# ML estimates (not first-principles results)

ML-r2SCAN run on monoclinic SiTeO5 (C2/c) (remark: without LO-TO splitting) finished: highest zone-center phonon frequency = 1054 cm-1
ML-r2SCANh run on monoclinic calcium zinc oxide (Ca5ZnO6) (C2/m) (remark: without LO-TO splitting) finished: highest zone-center phonon frequency = 524 cm-1
ML-r2SCAN run on monoclinic GaHg2AsS3F4 (Cc) (remark: without LO-TO splitting) finished: highest zone-center phonon frequency = 612 cm-1
ML-r2SCAN+rVV10 run on trigonal silver indium arsenide (AgIn4As3) (P-3m1) (remark: without LO-TO splitting) finished: highest zone-center phonon frequency = 200 cm-1
ML-PBEsol+U run on orthorhombic iron tungsten oxide (Fe2WO6) (Aea2) (remark: without LO-TO splitting) finished: highest zone-center phonon frequency = 884 cm-1
ML-r2SCAN run on trigonal cesium hafnium fluoride (Cs2HfF6) (P-3m1) (remark: without LO-TO splitting) finished: highest zone-center phonon frequency = 572 cm-1
ML-r2SCAN run on tetragonal Th2N2Se (I4cm) (remark: without LO-TO splitting) finished: highest zone-center phonon frequency = 536 cm-1
ML-PBEsol+U run on tetragonal nickel palladium oxide (Ni2PdO6) (P4_2/mnm) (remark: without LO-TO splitting) finished: highest zone-center phonon frequency = 687 cm-1
ML-r2SCAN run on cubic NiSn6SeS4 (P2_13) (remark: without LO-TO splitting) finished: highest zone-center phonon frequency = 283 cm-1
ML-r2SCAN+U run on MnHPO3·H2O (Cc) (remark: without LO-TO splitting) finished: highest zone-center phonon frequency = 3296 cm-1
ML-HSEsol run on orthorhombic copper sulfide (CuS) (F222) (remark: without LO-TO splitting) finished: highest zone-center phonon frequency = 400 cm-1
ML-HSE06 run on orthorhombic tungsten molybdenum oxide (W11MoO36) (Pmmm) (remark: without LO-TO splitting) finished: highest zone-center phonon frequency = 1080 cm-1
ML-r2SCAN run on monoclinic neodymium vanadium oxide (NdVO4) (C2/c) (remark: without LO-TO splitting) finished: highest zone-center phonon frequency = 881 cm-1
ML-r2SCAN+rVV10 run on tetragonal KSi3Te5Au6 (P422) (remark: without LO-TO splitting) finished: highest zone-center phonon frequency = 424 cm-1
ML-r2SCAN run on Si2Sb2MoRu (P4mm) (remark: without LO-TO splitting) finished: highest zone-center phonon frequency = 386 cm-1
ML-r2SCAN run on hexagonal thallium silver gallium oxide (TlAgGa2O4) (P-6m2) (remark: without LO-TO splitting) finished: highest zone-center phonon frequency = 676 cm-1